Estimates for ideal, clean interfaces

## FePt (001)/HfMo₂ (111) interface
surrogate r2SCAN+rVV10 results
work of separation: 5.2 J/m²

## InSe (0001) (P-6m2)/ScAl₃C₃ (0001) interface
surrogate r2SCAN+rVV10 results
work of separation: 1.1 J/m²

## Fm-3m TaC(100) on Pm-3m Pd3Sn(110)
surrogate r2SCAN+rVV10 results
work of separation: 2.6 J/m²

## Y₃Ge₅ (001)/B₁₃C₂ (01-15) interface
surrogate r2SCAN+rVV10 results
work of separation: 2.7 J/m²

## SrHg (100)/trigonal La₂O₃ (01-11) interface
surrogate r2SCAN+rVV10 results
remark: this method failed a lab check: work of separation
work of separation: 0.7 J/m²

## R-3m PdCoO2(0001) on Cmcm Ca3VN3(010)
surrogate r2SCAN+rVV10 results
remark: this method failed a lab check: work of separation
work of separation: 3.3 J/m²

## Fm-3m Co2FeAl(110) on Fm-3m SrS(100)
surrogate r2SCAN+rVV10 results
remark: this method failed a lab check: work of separation
work of separation: 0.8 J/m²

## Ta₃Al₂C (110)/Pt₂Si (112) interface
surrogate r2SCAN+rVV10 results
work of separation: 4.1 J/m²

## Ga (001)/CuAl₂ (101) interface
surrogate r2SCAN+rVV10 results
work of separation: 1.7 J/m²

## Pm-3m FeNi3(111) on P63/mmc NiSb(0001)
surrogate r2SCAN+rVV10 results
work of separation: 3.5 J/m²

## TaIr₃ (110)/KBr (110) interface
surrogate r2SCAN+rVV10 results
remark: this method failed a lab check: work of separation
work of separation: 0.8 J/m²

## Pnma Nb2C(011) on I-42d MgGeAs2(100)
surrogate r2SCAN+rVV10 results
remark: this method failed a lab check: work of separation
work of separation: 2.6 J/m²